# Properties predicted by machine learning for real and hypothetical materials

We ran ML-DFT-r2SCAN on Ta2SrCs2O6F2 (P4bm, no. 100) and found that its estimated energy band gap is 2.81 eV.